{"compound": "LiHgCl3", "space_group": "#36", "method": "ML-r²SCAN+rVV10", "remark": "without LO-TO splitting", "top optical phonon [cm-1]": 338}
{"compound": "Li8TcO6", "space_group": "#186", "method": "ML-DFT (r2SCAN)", "remark": "without LO-TO splitting", "top optical phonon [cm-1]": 729}
{"compound": "NaVF4", "space_group": "#14", "method": "ML-r²SCAN+U", "remark": "without LO-TO splitting", "top optical phonon [cm-1]": 613}
{"compound": "RaSrFe2F8", "space_group": "#46", "method": "ML-r²SCAN+U", "remark": "without LO-TO splitting", "top optical phonon [cm-1]": 475}
{"compound": "SiSnB4O10", "space_group": "#121", "method": "ML-r²SCANh", "remark": "without LO-TO splitting", "top optical phonon [cm-1]": 1307}
{"compound": "C7H9NO", "space_group": "#7", "method": "ML-r²SCAN+rVV10", "remark": "without LO-TO splitting", "top optical phonon [cm-1]": 3225}
{"compound": "CsSrInS3", "space_group": "#63", "method": "ML-r²SCAN+rVV10", "remark": "without LO-TO splitting", "top optical phonon [cm-1]": 334}
{"compound": "C16H10AgClN4O6", "space_group": "P-1", "method": "ML-r²SCAN+rVV10", "remark": "without LO-TO splitting", "top optical phonon [cm-1]": 3260}
{"compound": "fresnoite-type K2V3O8", "method": "ML-r²SCAN+U", "remark": "without LO-TO splitting", "top optical phonon [cm-1]": 1018}
{"compound": "C20H24As2Cl2O4S4", "space_group": "#2", "method": "ML-r²SCAN+rVV10", "remark": "without LO-TO splitting", "top optical phonon [cm-1]": 3132}
{"compound": "V2CrCuS5", "space_group": "P-3", "method": "ML-DFT (r2SCAN)", "remark": "without LO-TO splitting", "top optical phonon [cm-1]": 395}
{"compound": "Li6O2(O2)", "space_group": "#12", "method": "ML-DFT (r2SCAN)", "remark": "without LO-TO splitting", "top optical phonon [cm-1]": 784}
{"compound": "MnSn(GaO3)2", "space_group": "#148", "method": "ML-r²SCAN+U", "remark": "without LO-TO splitting", "top optical phonon [cm-1]": 669}
{"compound": "Ba2LuTaO6", "space_group": "#166", "method": "ML-PBE0", "remark": "without LO-TO splitting", "top optical phonon [cm-1]": 850}
{"compound": "MnGe3O8", "space_group": "#71", "method": "ML-DFT (r2SCAN)", "remark": "without LO-TO splitting", "top optical phonon [cm-1]": 838}
{"compound": "BaHo2ZnO5", "space_group": "#62", "method": "ML-DFT (r2SCAN)", "remark": "without LO-TO splitting", "top optical phonon [cm-1]": 616}
{"compound": "CsPb2VBr8", "space_group": "#2", "method": "ML-r²SCAN+U", "remark": "without LO-TO splitting", "top optical phonon [cm-1]": 230}
{"compound": "Cd3O2(SO4)", "space_group": "#2", "method": "ML-DFT (r2SCAN)", "remark": "without LO-TO splitting", "top optical phonon [cm-1]": 1107}
{"compound": "Cs4SiSe4", "space_group": "#137", "method": "ML-r²SCAN+rVV10", "remark": "without LO-TO splitting", "top optical phonon [cm-1]": 401}
{"compound": "Ba5Pd2Sb", "space_group": "#140", "method": "ML-DFT (r2SCAN)", "remark": "without LO-TO splitting", "top optical phonon [cm-1]": 127}
{"compound": "MgVSiO4", "space_group": "Cmcm", "method": "ML-DFT (r2SCAN)", "remark": "without LO-TO splitting", "top optical phonon [cm-1]": 944}
{"compound": "Ge8Te7Se", "space_group": "#160", "method": "ML-r²SCAN+rVV10", "remark": "without LO-TO splitting", "top optical phonon [cm-1]": 183}
{"compound": "GeMo2O8", "space_group": "P2/c", "method": "ML-DFT (r2SCAN)", "remark": "without LO-TO splitting", "top optical phonon [cm-1]": 978}
{"compound": "Mn3Fe2Ge3", "space_group": "#193", "method": "ML-DFT (r2SCAN)", "remark": "without LO-TO splitting", "top optical phonon [cm-1]": 313}